Surrogate-model predictions

TaO₂(100) covered by PtGe(101); ML-predicted r2SCAN+rVV10; work of separation per unit area: 0.94 J/m²
P4/nmm PrSF(001) on Pnma Sb2Se3(100); ML-predicted r2SCAN+rVV10; work of separation per unit area: 0.35 J/m²
I4/mmm TiAl3(112) on Fd-3m NdMg2(111); ML-predicted r2SCAN+rVV10; work of separation per unit area: 2.21 J/m²
P63/mmc WSe2(0001) on Fm-3m HoN(100); ML-predicted r2SCAN+rVV10; work of separation per unit area: 0.46 J/m²
YCuO₂(112̄0) covered by monoclinic Ga₂O₃(100); ML-predicted r2SCAN+rVV10; work of separation per unit area: 1.04 J/m²
Fe(110) covered by Os(101̄0); ML-predicted r2SCAN+rVV10; work of separation per unit area: 5.16 J/m²
Tm₂O₂S(0001) covered by hexagonal La(0001); ML-predicted r2SCAN+rVV10 (remark: this method failed a lab check: work of separation); work of separation per unit area: 2.15 J/m²
Ni₂In₃(011̄1) covered by MoC(101̄0); ML-predicted r2SCAN+rVV10; work of separation per unit area: 2.65 J/m²